Estimates, from a fitted model

Columns: ML-estimated band gap [eV]; ML-estimated average atomic volume [Å³/atom]; ML-estimated high-frequency dielectric constant
Bi₂Se₂.₈₆S₀.₁₄, 0.53 28.1 20
RbLi9Mg3Mn4P10, 1.08 18.05 7.4
Al0.1FeGa1.9O4, 2.78 10.53 3.8
MgAs₂O₆, 5.14 9.91 3.3
KCd₄In₅Te₁₂, 1.33 34.6 7.7
cubic Pb₂MgMoO₆ (Fm-3m), 2.51 12.80 6.1
Cs₂Si₀.₉Sn₀.₁As₂, 1.51 35.7 5.7
K2Mn0.2Co0.8H4Se2O10, 3.25 12.79 2.6
NaBrO₂, 2.98 16.29 2.8
RbGdMo2Se2S4, 1.19 24.2 7.4
GdLuO3, 5.77 13.86 4.2
Sr₃Mn₂SO₉, 2.07 12.68 4.0
LiAlGe₃Se₈, 2.40 25.6 6.2
Rb₂Sr(SeO₃)₂, 5.01 18.39 2.9
AsGePt, 0.71 17.60 26
Mo₂PbSeO₉, 3.01 14.23 4.9
Rb2Si3GeO9, 6.49 13.75 2.6
BaSi₀.₉Ti₀.₁N₂, 3.19 15.29 4.9
Sm(AgTe)₃, 0.64 27.2 11
Cs₂SnI₅.₅₅Br₀.₄₅, 1.25 44.0 4.6
Ba₂Na₉Ca₃Mn₄As₁₁, 0.76 24.5 8
Li₄NdMn₃AgN₄, 1.50 11.88 7.5
AsSb₀.₀₃S₀.₉₇, 2.21 25.2 7.3
Cs₂HgSe₂(H₂S)₂, 2.48 24.4 3.9
Pb₀.₀₂Bi₁.₉₈Se₃, 0.36 28.4 22
RuSb₂O₄Br, 1.46 17.35 6.0
H₄C₆IBrO, 3.39 14.60 3.2
BaLi0.7Rb0.3F3, 10.09 14.66 2.4
AgPSe₂, 1.89 22.3 10
Ga₅P₃O₀.₁₂Se₂.₈₈, 2.00 22.2 7.9
cubic Kr₀.₈₅Au₀.₁₅ (Fm-3m), 7.01 38.3 3.3
BaZn₅Si₃P₈, 1.59 19.87 10